Approximate values from a learned model for known or invented materials (not calculations).

* film of Ta₂Si on InGaAs₂ (001): ML-r2SCAN with HSE06 band edges (remark: this method failed a lab check) Schottky barrier to the conduction band -0.06 eV
* film of IrSn₂ on β-Ga₂O₃ (100): ML-r2SCAN with HSE06 band edges (remark: this method failed a lab check) Schottky barrier to the conduction band 0.62 eV
* film of Pd₂B on BP (110): ML-r2SCAN with HSE06 band edges (remark: this method failed a lab check) Schottky barrier to the conduction band 1.27 eV
* film of RhPb₂ on O-terminated diamond (110): ML-r2SCAN with HSE06 band edges (remark: this method failed a lab check) Schottky barrier to the conduction band 3.66 eV
* film of Rh on AlN (0001): ML-r2SCAN with HSE06 band edges (remark: this method failed a lab check) Schottky barrier to the conduction band 3.33 eV
* ScNi2 on diamond(111): ML-r2SCAN with HSE06 band edges (remark: this method failed a lab check) Schottky barrier to the conduction band 4.06 eV
* film of NbCrN on 4H-SiC (0001): ML-r2SCAN with HSE06 band edges (remark: this method failed a lab check) Schottky barrier to the conduction band 1.33 eV
* V3B2 on diamond(001): ML-r2SCAN with HSE06 band edges (remark: this method failed a lab check) Schottky barrier to the conduction band 3.94 eV
* Ag3Sn on SiGe(001): ML-r2SCAN with HSE06 band edges (remark: this method failed a lab check) Schottky barrier to the conduction band 0.76 eV
* film of TiAl on Ge (001): ML-r2SCAN with HSE06 band edges (remark: this method failed a lab check) Schottky barrier to the conduction band 0.43 eV
* film of VPt on Ge (110): ML-r2SCAN with HSE06 band edges (remark: this method failed a lab check) Schottky barrier to the conduction band 0.61 eV
* ScIn3 on ZnO(10-10): ML-r2SCAN with HSE06 band edges (remark: this method failed a lab check) Schottky barrier to the conduction band -0.35 eV
* film of Zr₂Si on O-terminated diamond (001): ML-r2SCAN with HSE06 band edges (remark: this method failed a lab check) Schottky barrier to the conduction band 3.13 eV
* film of V₂B₃ on ZnSe (001): ML-r2SCAN with HSE06 band edges (remark: this method failed a lab check) Schottky barrier to the conduction band 1.21 eV
* NbIr3 on InAlAs2(001): ML-r2SCAN with HSE06 band edges (remark: this method failed a lab check) Schottky barrier to the conduction band 0.63 eV
* film of Ti₂N on ZnO (0001): ML-r2SCAN with HSE06 band edges (remark: this method failed a lab check) Schottky barrier to the conduction band -0.42 eV
* film of PdSi on ZnO (0001̄): ML-r2SCAN with HSE06 band edges (remark: this method failed a lab check) Schottky barrier to the conduction band 0.22 eV
* VPt on AlGaAs2(001): ML-r2SCAN with HSE06 band edges (remark: this method failed a lab check) Schottky barrier to the conduction band 0.95 eV
* film of Nb₃Ir on ZnO (0001̄): ML-r2SCAN with HSE06 band edges (remark: this method failed a lab check) Schottky barrier to the conduction band 0.21 eV
* film of ScCu on ZnTe (001): ML-r2SCAN with HSE06 band edges (remark: this method failed a lab check) Schottky barrier to the conduction band 0.87 eV
* film of Sc₃RuC₄ on 4H-SiC (0001̄): ML-r2SCAN with HSE06 band edges (remark: this method failed a lab check) Schottky barrier to the conduction band 1.11 eV
* film of Na on 4H-SiC (0001): ML-r2SCAN with HSE06 band edges (remark: this method failed a lab check) Schottky barrier to the conduction band 1.23 eV
* film of Y₂C on GaN (0001): ML-r2SCAN with HSE06 band edges (remark: this method failed a lab check) Schottky barrier to the conduction band 0.87 eV
* film of FeZn₁₃ on Si (110), with interfacial Se: ML-r2SCAN with HSE06 band edges (remark: this method failed a lab check) Schottky barrier to the conduction band 0.42 eV
* film of CrSi on Si (111), with interfacial F: ML-r2SCAN with HSE06 band edges (remark: this method failed a lab check) Schottky barrier to the conduction band 0.46 eV
* film of CoSi₂ on β-Ga₂O₃ (2̄01): ML-r2SCAN with HSE06 band edges (remark: this method failed a lab check) Schottky barrier to the conduction band -0.11 eV
* film of ZrPd₃ on AlN (0001̄): ML-r2SCAN with HSE06 band edges (remark: this method failed a lab check) Schottky barrier to the conduction band 2.37 eV
* film of PtAl₂ on ZnO (0001): ML-r2SCAN with HSE06 band edges (remark: this method failed a lab check) Schottky barrier to the conduction band -0.84 eV
* film of PtSn₂ on O-terminated diamond (111): ML-r2SCAN with HSE06 band edges (remark: this method failed a lab check) Schottky barrier to the conduction band 4.17 eV
* film of Zr₃Ir on Si (001), with interfacial Pd: ML-r2SCAN with HSE06 band edges (remark: this method failed a lab check) Schottky barrier to the conduction band 0.33 eV
* CuAl on 3C-SiC(110): ML-r2SCAN with HSE06 band edges (remark: this method failed a lab check) Schottky barrier to the conduction band 0.73 eV
* TiS on ZnO(000-1): ML-r2SCAN with HSE06 band edges (remark: this method failed a lab check) Schottky barrier to the conduction band 0.06 eV